- Cu2AgP2 [I4/mmm]: ML-r²SCAN formation energy 0.0 eV per atom